* SrCaMgBi$_2$ (Cmc2$_1$): ML-r2SCAN+rVV10 electron effective mass 0.29 m0
* Sc in W at 750 K: ML-r2SCAN meta-GGA grain boundary segregation free energy -0.70 eV
* cubic VH$_2$ (111)/orthorhombic In$_4$Te$_3$ (100): ML-r2SCAN+rVV10 (remark: this method failed a lab check) work of interfacial separation 0.61 J m-2
* CuC$_2$N$_3$ (Cmcm), substitutional Mg impurity at the Cu site (Mg$_{\mathrm{Cu}}$): ML-r2SCAN+rVV10 with HSE06 band edges (remark: further charges may be stable) transition level ε(0/+1) measured from the VBM 3.02 eV